# Values estimated by a neural network for known or invented materials

hexagonal AlCa2Ir3 [P63/mmc] / ML-r2SCAN meta-GGA / square root of the mean-square Fermi velocity: 3.35 ×10⁵ m/s